BaSO4 (P6222)
functional: ML-r²SCANh
optical dielectric constant: 2.34

(NH4)2TiF5 (Pnma)
functional: ML-r²SCAN+U+rVV10
me*: 19.3 m0

Cu₃In on a-Al₂O₃
functional: ML-r²SCAN
remark: a learned potential made the glass; this method failed a lab check
effective work function (EWF): 4.09 eV

NdSc₂In₂Cu₁₂Si₂(101) surface (I4̄2m, no. 121)
functional: ML-r²SCAN
E_surf: 1.50 J m⁻²

Fr₃VS₄ (P4̄3m, no. 215)
functional: ML-r²SCAN
shear modulus: 5.2 GPa

CuFeO₃(001) surface (P2/m, no. 10), from the bulk band edges
functional: ML-r²SCAN+rVV10
E_vac − E_VBM: 6.69 eV

Na3BP2 (P21/c), Ca on Na's site
functional: ML-r²SCAN with HSE06 band edges
remark: further charges may be stable
charge-state transition level (0/-) referenced to the VBM: 2.34 eV

glassy Te₀.₅₅Hf₀.₃₅Ti₀.₁O₂
functional: ML-r²SCAN with HSE06's shift
remark: a learned potential made the glass; this method failed a lab check
estimated optical gap E_opt from Tauc extrapolation: 3.77 eV